Crystal  Space group  Case  Functional  Remark  Result
amorphous HfSiO₄ with a crystalline MoTa overlayer  -  -  ML-r²SCAN  a learned potential made the glass; this method failed a lab check  effective work function of the metal on the dielectric 4.23 eV
C2/m Nb6C5(11-1) on F-43m BP(100)  -  -  ML-r²SCAN+rVV10 with HSE06 band edges  this method failed a lab check  electron injection barrier 1.10 eV
tetragonal lutetium vanadate (LuVO₄)  I4₁/a, no. 88  Cl-for-O substitution  ML-HSE  further charges may be stable  charge-state transition level (+/0) referenced to the VBM 2.46 eV
1L PtSe₂/PtTe  -  -  ML-r²SCAN+rVV10 with HSE06 band edges  this method failed a lab check  electron injection barrier 0.84 eV
cubic Cs₃MoF₆  Fm3̄m, no. 225  (311) surface plane, from the bulk band edges  ML-r²SCAN+U  -  E_vac − E_VBM 3.66 eV
Hf2MnGa  I4/mmm  (112) surface  ML-r²SCAN  -  workfunction 4.26 eV
tetragonal TiIn₂  P4/mmm, no. 123  -  ML-r²SCAN  -  elastic shear modulus 47.2 GPa
cubic K₃HPo  Pm3̄m, no. 221  H self-interstitial, in the growth that favours it most  ML-r²SCAN with HSE06 band edges  further charges may be stable  formation energy with the Fermi level at midgap 1.41 eV
tetragonal ordered Zr₀.₅Ti₀.₅Li  I4₁/amd, no. 141  (100) surface plane  ML-r²SCAN  -  workfunction 3.23 eV
monoclinic PtIn₂  C2/m, no. 12  (001) surface plane  ML-r²SCAN+rVV10  -  workfunction 4.19 eV
trigonal Na₃TcO₅  P3₁21, no. 152  -  ML-r²SCAN  -  total (electronic + ionic) dielectric constant 8.4
tetragonal ZrLa₅Ni₂N₆  P4/mmm, no. 123  -  ML-r²SCAN  -  elastic shear modulus 73 GPa